ML estimates (not first-principles results).

ML-DFT (r2SCAN) run on AgGaSc₃ (space group Cmcm, No. 63) finished: bulk modulus = 78 GPa
ML-DFT (r2SCAN) run on GaHLa (space group Pnma, No. 62) finished: bulk modulus = 60 GPa
ML-DFT (r2SCAN) run on Sr2Rh3Ag (space group R-3m) finished: bulk modulus = 99 GPa
ML-DFT (r2SCAN) run on CdPb₃Zr₅ (space group P6₃/mcm, No. 193) finished: bulk modulus = 104 GPa
ML-DFT (r2SCAN) run on Ca₄Cu₂In₄Sn₇ (space group P4₂/mmc, No. 131) finished: bulk modulus = 49.7 GPa
ML-DFT (r2SCAN) run on Ir4Ge (space group I4/m) finished: bulk modulus = 306 GPa
ML-r2SCAN+U run on CsCuPO₄·H₂O (space group P2₁/c, No. 14) finished: bulk modulus = 34.4 GPa
ML-r2SCAN+rVV10 run on AsBiCa₃ (space group Pmmn, No. 59) finished: bulk modulus = 40.0 GPa
ML-r2SCAN+rVV10 run on BeZn3Al4Sb4Te4 (space group Pm) finished: bulk modulus = 54 GPa
ML-DFT (r2SCAN) run on LaReWSb2 (space group I-4m2) finished: bulk modulus = 104 GPa
ML-r2SCAN+U run on EuHfNi₂O₈Sc (space group Pmmm, No. 47) finished: bulk modulus = 191 GPa
ML-DFT (r2SCAN) run on La₄O₁₅Pu₅ (space group P4/mmm, No. 123) finished: bulk modulus = 153 GPa
ML-DFT (r2SCAN) run on Nb₃TaZr₂ (space group P-1, No. 2) finished: bulk modulus = 139 GPa
ML-DFT (r2SCAN) run on HfO₆Pd₂ (space group P-31m, No. 162) finished: bulk modulus = 218 GPa
ML-DFT (r2SCAN) run on Ca₂HfSb₄Ta (space group P2/m, No. 10) finished: bulk modulus = 64 GPa
ML-DFT (r2SCAN) run on CoHf₄Ir₅Pt₄ (space group P-42m, No. 111) finished: bulk modulus = 254 GPa